This document contains no calculations or measurements, only machine-learned estimates of what each named method would give. Some random noise has been added.

In surrogate r2SCAN, the relaxed adhesion energy (work per area to split the interface, minimized over which surface keeps the impurity) associated with Au(001) on MoB2(10-14) (rhombohedral MoB2 structure) with P impurities at 2.9e14 cm⁻² trapped beneath the film (remark: not checked against measurements) is 1.5 J/m².
Evaluating the binding energy for the As-on-O substitution directly beside one Li atom in place of a host Hf atom in HfO2 (Pca21) (remark: all defects neutral) with surrogate HSE06 gives about 5.0 eV.
Applied to a defect pair in Si (Fd-3m) with interstitial C next to one Fe atom in an interstitial position, surrogate HSE06 gives the pair dissociation energy (energy needed to split the neutral pair into isolated neutral defects) as about 1.4 eV.
For the binding energy (energy released when two neutral defects form a neutral pair) of In occupying one Ge site and the Na interstitial in adjacent positions in the SiGe (F-43m) lattice, surrogate HSE06 yields 1.5 eV.
Question: For the Y-on-Si substitution with substitutional H on the C site as its nearest neighbour in 3C-SiC (remark: all defects neutral), what is the binding energy in surrogate HSE06? Answer: about 3.0 eV.
As for the Be_Sr substitutional defect next to one Nb atom in an interstitial position in SrTiO3, the binding energy (cost of moving the two defects far apart, all species neutral) with surrogate HSE06 comes out at about 3.4 eV.
Surrogate r2SCAN predicts the relaxed work of separation (impurity left on the energetically preferred surface) for the Au(111)-on-SrO(001) (rock salt structure) interface carrying 7.6 Cr atoms per square nanometre (remark: not checked against measurements) to be 1.01 J/m2.
For the binding energy (cost of moving the two defects far apart, all species neutral) for a single Fe atom replacing Si and substitutional Na on the Si site in adjacent positions in the SiGe, ordered as zinc blende (the real alloy is random) lattice, the surrogate HSE06 value is about 0.7 eV.
According to surrogate r2SCAN, the minimum segregation energy (interface minus semiconductor interior, at the most favourable site) for the Al-on-Si substitution placed at the amorphous Hf0.6Mg0.4O1.6-on-Si(001) interface (remark: an idealized interface; a learned potential made the glass) equals -1.6 eV.
If you need the pair binding energy (neutral charge states, negative if unbound) for Co occupying one Si site paired with substitutional vanadium on the Si site at nearest-neighbour distance in SiGe, surrogate HSE06 gives about 0.96 eV.
Surrogate HSE06 puts the binding energy (energy released when two neutral defects form a neutral pair) for a single S interstitial with a single Mo interstitial as its nearest neighbour in rutile TiO2 at 1.95 eV.
As for the nearest-neighbour configuration of substitutional Cr and C on the Si sublattice in silicon (remark: all defects neutral), the defect-defect binding energy with surrogate HSE06 comes out at 1.2 eV.
Turning to a complex of an adsorbed W atom and Pd occupying one Te site at nearest-neighbour separation in monolayer MoTe2, the surrogate HSE06 binding energy (drop in energy from two distant neutral defects to one neutral pair) amounts to about 1.27 eV.
Result for a pair of adjacent defects in monolayer WS2 comprising a single Zn adatom and a single Hf adatom, surrogate HSE06 level, pair binding energy (energy of the isolated neutral defects minus that of the neutral pair): 1.94 eV.
The surrogate r2SCAN number for the work of adhesion (energy per area to part the interface into relaxed surfaces, leaving the impurity where the energy is lower) of the AgMg(110)/ilmenite-type ZnTiO3(0001) interface with 1/2 ML of N (remark: not checked against measurements) is 1.06 J/m2.
The surrogate HSE06 value of the neutral-state binding energy for an extra Zn atom between lattice sites next to one Cr atom in an interstitial position in rutile TiO2 is -0.21 eV.
Within the surrogate r2SCAN approximation, the bulk-to-interface segregation energy for amorphous Al2O3 on Si(001) with the Mo interstitial at the interface (remark: an idealized interface; a learned potential made the glass) takes the value -0.1 eV.
Surrogate r2SCAN | Se at a site normally held by Si at the buried interface of Nb3Ga2 (relaxed from COD 1523839)-covered Si(110) (remark: an idealized interface) | segregation energy per atom (most stable interface position minus a position inside the semiconductor) | -1.95 eV
